Estimates for ideal, clean interfaces

formula & method & remark & ideal work of separation (W$_{sep}$) [J m⁻²] \\
\hline
MoC(10−10) covered by Ta(110) & ML-estimated r²SCAN+rVV10 & this method has passed no lab check, and failed one on pairs that react & 6.34 \\